Crystal & Space group & Theory & Remark & Highest zone-center phonon [cm-1] \\
\hline
orthorhombic AlB$_3$S$_8$ & Pbam & ML-r²SCAN+rVV10 & without LO-TO splitting & 900 \\
trigonal Al$_2$S$_2$Se$_2$V & P$\bar{3}$m1 & ML-r²SCAN+rVV10 & without LO-TO splitting & 512 \\
trigonal Li$_2$PbS$_2$ & P$\bar{3}$m1 & ML-r²SCAN+rVV10 & without LO-TO splitting & 359 \\
orthorhombic Ni$_2$SiSr$_2$ & Immm & ML-DFT (r2SCAN) & without LO-TO splitting & 310 \\
monoclinic KLaSi & P2$_1$/m & ML-DFT (r2SCAN) & without LO-TO splitting & 238 \\
tetragonal AsB$_2$P & P$\bar{4}$m2 & ML-DFT (r2SCAN) & without LO-TO splitting & 772 \\
trigonal Cs$_2$O$_6$P$_2$Sn & P$\bar{3}$m1 & ML-DFT (r2SCAN) & without LO-TO splitting & 1083 \\
tetragonal LaMnOSb & P4/nmm & ML-DFT (r2SCAN) & without LO-TO splitting & 395 \\
tetragonal Cl$_8$Rb$_2$Sn$_4$Te & I4/m & ML-HSEsol & without LO-TO splitting & 256 \\
IFe2 & Fd-3m & ML-DFT (r2SCAN) & without LO-TO splitting & 272 \\
monoclinic As$_3$InSiZn & Cm & ML-r²SCAN+rVV10 & without LO-TO splitting & 407 \\
trigonal BaO$_6$Os$_2$ & P$\bar{3}$1m & ML-r²SCAN0 & without LO-TO splitting & 725 \\
triclinic Lu$_4$MoO$_{12}$Se & P$\bar{1}$ & ML-DFT (r2SCAN) & without LO-TO splitting & 856 \\
NaP3Se6 & C2 & ML-r²SCAN+rVV10 & without LO-TO splitting & 498 \\
monoclinic GeRb$_2$Se$_3$ & C2/m & ML-r²SCAN+rVV10 & without LO-TO splitting & 322 \\
trigonal Ba$_2$O$_2$STeZn$_2$ & P3m1 & ML-DFT (r2SCAN) & without LO-TO splitting & 574 \\
orthorhombic BiLi$_2$SbZn & Cmc2$_1$ & ML-r²SCAN+rVV10 & without LO-TO splitting & 317 \\
hexagonal BiCsTe$_2$ & P6$_3$/mmc & ML-r²SCAN+rVV10 & without LO-TO splitting & 139 \\
orthorhombic As$_4$B$_2$O$_{13}$Si$_2$ & Pba2 & ML-hybrid DFT (HSE06) & without LO-TO splitting & 1390 \\
rhombohedral Bi$_6$GeSe$_{10}$ & R$\bar{3}$m & ML-r²SCAN+rVV10 & without LO-TO splitting & 189 \\
Cs2YI5 & P63/mmc & ML-DFT (r2SCAN) & without LO-TO splitting & 185 \\
triclinic CuLa$_8$MgMn$_6$O$_{24}$ & P$\bar{1}$ & ML-r²SCAN+U & without LO-TO splitting & 638 \\
monoclinic BaFeLaO$_4$ & C2/c & ML-r²SCAN+U & without LO-TO splitting & 704 \\
monoclinic As$_2$BaCrO$_8$ & C2/m & ML-r²SCAN+U & without LO-TO splitting & 937 \\
tetragonal B$_2$O$_6$U & P4$_2$/mnm & ML-DFT (r2SCAN) & without LO-TO splitting & 1413 \\
trigonal Al$_2$S$_3$Te$_2$Zn$_2$ & P$\bar{3}$m1 & ML-r²SCAN+rVV10 & without LO-TO splitting & 565 \\
triclinic In$_2$(C$_2$H$_6$)F$_8$·2H$_2$O & P$\bar{1}$ & ML-r²SCAN+rVV10 & without LO-TO splitting & 3775 \\
Li2LaCeF8 & I-4 & ML-r²SCAN+U & without LO-TO splitting & 495 \\
rhombohedral Ca$_3$FeInO$_6$ & R$\bar{3}$c & ML-r²SCAN+U & without LO-TO splitting & 631 \\
triclinic AsCo$_2$Hf & P1 & ML-DFT (r2SCAN) & without LO-TO splitting & 294 \\
triclinic C$_{28}$H$_{18}$N$_6$ & P$\bar{1}$ & ML-DFT (r2SCAN) & without LO-TO splitting & 3236 \\
rhombohedral CaLi$_4$P$_2$ & R$\bar{3}$m & ML-DFT (r2SCAN) & without LO-TO splitting & 443 \\